According to ML-HSE06, C30H30N6O4 (P-1) has an electronic permittivity of 2.97.
According to ML-r2SCAN and r2SCAN+rVV10, CdSe6Br2 (#2) has an electronic permittivity of 6.58.
At the ML-r2SCAN level, Mg2(SO3)F2 (P63/mmc) shows an electronic permittivity of 2.35.
According to ML-HSE06, CaAl4Te7 (#31) has an electronic permittivity of 5.95.
At the ML-r2SCAN level, BaCdO2 (#154) shows an electronic permittivity of 4.20.
At the ML-r2SCAN level, NAs3Se6 (#8) shows an electronic permittivity by r2SCAN of 10.2.
At the ML-HSE06 level, Li4Sr3Ge2N6 (#12) shows an electronic permittivity of 4.80.
According to ML-r2SCAN, Ca2NiMoO6 (#87) has an electronic permittivity by r2SCAN of 5.46.
At the ML-HSE06 level, Ba2PuZrSi2S12 (#164) shows an electronic permittivity of 5.49.
According to ML-HSE06, FeP3O9 (#19) has an electronic permittivity of 2.76.
According to ML-r2SCAN+rVV10 and PBEsol+U, Ca3NaUS6 (#167) has an electronic permittivity of 5.94.
At the ML-r2SCAN level, SeO3 (#167) shows an electronic permittivity by r2SCAN of 6.16.
According to ML-r2SCAN and r2SCAN+rVV10, K4Zr2SnAs2Se12 (P21) has an electronic permittivity of 6.32.
According to ML-HSE06, In4SbP3 (#215) has an electronic permittivity of 10.5.
According to ML-HSE06, Y2ZrGeTe6 (#2) has an electronic permittivity of 11.8.
According to ML-HSE06, LaPr2Pt3F21 (#14) has an electronic permittivity of 2.52.
At the ML-HSE06 level, Y16Bi15VO48 (P1) shows an electronic permittivity of 4.40.
According to ML-r2SCAN, Na3In3Te3Se2S (#162) has an electronic permittivity by r2SCAN of 7.58.
According to ML-r2SCAN and HSE06, AuCr2HS4 (#187) has an electronic permittivity of 7.62.
According to ML-r2SCAN and r2SCAN+rVV10, AlSnTe (R-3m) has an electronic permittivity of 9.3.
At the ML-r2SCAN level, Ca3SiO5 (#140) shows an electronic permittivity of 3.22.
According to ML-r2SCAN, LaBi3O6 (#72) has an electronic permittivity of 5.27.
According to ML-r2SCAN, Sb2Ge2O7 (#15) has an electronic permittivity of 3.79.
At the ML-HSE06 level, K3NiH5 (#127) shows an electronic permittivity of 2.86.